# Surrogate-model predictions (not simulated directly)

orthorhombic BaSiTeS2(001) in Pnma
functional: ML-r2SCAN
specific surface energy: 0.27 J m⁻²

tetragonal barium lanthanum manganese oxide BaLaMnO4 in I4mm
functional: ML-r²SCAN+U
formation energy: -2.99 eV atom⁻¹

tetragonal silver zinc aluminum telluride AgZn2AlTe4 in P-42m
functional: ML-r²SCAN+rVV10
effective mass of electrons: 0.144 m_0

MgHg3S4 in P-43m, interstitial Cu
functional: ML-DD-RSH-CAM
remark: further charges may be stable
transition level ε(0/+) measured from the VBM: 1.80 eV

monoclinic SiB3Se4S in P21/c, point defect Se_{i}
functional: ML-HSE06
remark: further charges may be stable
transition level ε(0/+) measured from the VBM: 0.33 eV

InP/Cd0.25Mg0.75S0.625Se0.375 on InP(001)
functional: ML-HSE06 + spin-orbit coupling
remark: this method failed a lab check
valence-band edge of InP above that of Cd0.25Mg0.75S0.625Se0.375: 1.24 eV

Nd3FeO7 in P21, Nd and Fe on each other's sites, charge: 0
functional: ML-r²SCAN+U
formation energy of a pair of neighbouring anti-site defects: 2.44 eV

monoclinic calcium lutetium beryllium oxide CaLu4Be4O12 in Pm
functional: ML-r²SCANh
low-frequency dielectric constant: 13.3

monoclinic strontium platinum selenide SrPt2Se4 in P21/m
functional: ML-r2SCAN
low-frequency dielectric constant: 17.8

monoclinic manganese ruthenium fluoride Mn3Ru2F8 in C2/m
functional: ML-r²SCAN+U+rVV10
effective hole mass: 8.5 m_0

rhombohedral Sc4BSe3 in R-3m
functional: ML-r2SCAN
formation energy: -1.48 eV atom⁻¹

trigonal intermetallic Y5Mg17Ag3 in P312
functional: ML-r²SCAN, from the Fermi surface
mean plasma energy ħω_p: 2.96 eV

diamond (110) with a TiRe overlayer
functional: ML-r²SCAN with HSE06 band edges
remark: this method failed a lab check
electron injection barrier: 4.38 eV

tetragonal intermetallic TaFe3 in I-42d
functional: ML-PBEsol + spin-orbit coupling
resistivity ρ at 300 K: 48 micro-ohm cm

P3121 AlPO4(0001) on Pnma GeS(100)
functional: ML-r²SCAN+rVV10
remark: this method failed a lab check
interfacial work of separation: 0.72 J m⁻²

monoclinic B2Te3(010) in Cc
functional: ML-RPBE
energy of nitrogen adsorption with the revised Perdew–Burke–Ernzerhof (RPBE) functional: 1.07 eV

orthorhombic Sb2OS2(201) in Pnma
functional: ML-r²SCAN+rVV10
specific surface energy: 0.28 J m⁻²

hexagonal cobalt aluminum germanide Co3AlGe2(0001) in P6/mmm
functional: ML-RPBE
CO adsorption energy (RPBE): -1.57 eV

hexagonal NiSb (0001)/tetragonal BaO2 (110) stack, coincidence cell 3
functional: ML-r²SCAN+rVV10 with HSE06 band edges
remark: this method failed a lab check
electron injection barrier: 0.83 eV

orthorhombic SnLi2TeS2 in Imm2, point defect Al_{Sn}
functional: ML-HSE06
remark: further charges may be stable
transition level ε(-/0) measured from the VBM: 0.61 eV

orthorhombic SrGeN2 in Pna21, interstitial Sr diffusion, ion charge: 2, path: the easiest
functional: ML-HSE06 on a learned potential's paths
migration energy: 0.44 eV

trigonal AlBe4C2N in P3m1, point defect Mg_{i}
functional: an ML model of the study of a defect (r²SCAN+rVV10, against HSE06's band edges)
remark: further charges may be stable
defect formation energy at mid-gap under the most favorable growth conditions: 5.23 eV

(PbO)0.901(Al2O3)0.099 glass
functional: ML-r²SCAN+rVV10
remark: a learned potential made the glass
energy of formation: -1.59 eV atom⁻¹

trigonal intermetallic Gd2Os(01-11) in P-3m1
functional: ML-RPBE
energy of hydrogen adsorption with the revised Perdew–Burke–Ernzerhof (RPBE) functional: -0.79 eV

orthorhombic zirconium molybdenum silicide ZrMoSi in Pnma, Mo–Zr antisite pair, charge: 0
functional: ML-r2SCAN
formation energy of a pair of neighbouring anti-site defects: 1.67 eV

cubic intermetallic LiZnSn in F-43m, neutral point defect V_{Li}, Li-rich
functional: ML-r2SCAN
formation enthalpy: 1.15 eV

orthorhombic calcium manganese oxide Ca2MnO3 in Immm
functional: ML-r²SCAN+U
predicted E_g: 3.23 eV

Ga51Ti18Te31 glass (at.%)
functional: ML-r²SCAN+D3
remark: a learned potential made the glass
ΔE_f: -0.61 eV atom⁻¹

orthorhombic strontium lead telluride Sr2PbTe3(121) in Immm
functional: ML-RPBE
OH adsorption energy (RPBE): 0.88 eV

C6H9IS3 in P-1, (01-1) surface, from the bulk band edges
functional: ML-HSE06
ionization energy: 5.54 eV

orthorhombic titanium nickel osmium oxide Ti2Ni10Os3O20 in Cmmm
functional: ML-r²SCAN+U
effective mass of electrons: 4.4 m_0

SrSnO3–LaScO3 heterointerface, pseudomorphic on BaZr0.75Ti0.25O3(001)
functional: an ML model of a dielectric-dependent hybrid + spin-orbit coupling
remark: this method failed a lab check
conduction-band edge of LaScO3 above that of SrSnO3: 2.66 eV